ML-HSE06 gives BaFePO₄Cl₂ (P2₁/c, no. 14) an estimated min. direct gap of 3.27 eV.